These calculated values have been blurred a little, so none is exact.

If approximate r2SCAN+rVV10 with HSE06 band edges is used for the antifluorite Mg2Si(110)/tetragonal HfO2(100) heterojunction, the resulting conduction offset (film less substrate) is about -1.44 eV.
The approximate r2SCAN+rVV10 with HSE06 band edges result for the conduction offset (film less substrate) of the cubic Si(110)/tetragonal SrCu2O2(100) heterojunction is about -1.17 eV.
In the approximate r2SCAN+rVV10 with HSE06 band edges description of the tetragonal K2PdCl4(001)/cubic K2PtCl6(100) heterojunction, the conduction offset (film less substrate) is about 1.2 eV.
For the conduction offset (film less substrate) of the orthorhombic YF3(010)/rhombohedral RbLaS2(10-14) heterojunction, approximate r2SCAN+rVV10 with HSE06 band edges yields about 1.25 eV.
Method: approximate r2SCAN+rVV10 with HSE06 band edges; property: conduction offset (film less substrate); structure: the orthorhombic AlGaN2(100) [wurtzite (11-20)]/orthorhombic MgTi2O5(110) heterojunction; value: 1.64 eV.
The approximate r2SCAN+rVV10 with HSE06 band edges data give the conduction offset (film less substrate) for the rhombohedral Te4O9(0001)/cubic InSb(111)A heterojunction as 0.68 eV.
